Machine-learning estimates, not calculations

1. HfO2 in Pca21, selenium at an oxygen site paired with a titanium atom occupying a hafnium site: estimated HSE06 binding energy (positive if they attract) (Fermi level at mid-gap) 0.79 eV